Machine-learning estimates, not calculations

Within ML-r²SCAN+rVV10, Ama2 Sr2SnS4 (100) on an Ama2 Sr2GeSe4 (100) substrate is found to have an ideal work of separation (W_sep) of 1.13 J/m^2.
Cmcm TaB (111) on a Cmc21 Zn2PN3 (100) substrate was studied in ML-r²SCAN+rVV10 (remark: this method failed a lab check: work of separation), where its ideal work of separation (W_sep) equals 1.89 J/m^2.